## crystalline TiN on a-ZrO2
ML-r²SCAN results
remark: a learned potential made the glass; this method failed a lab check
metal gate effective work function: 3.63 eV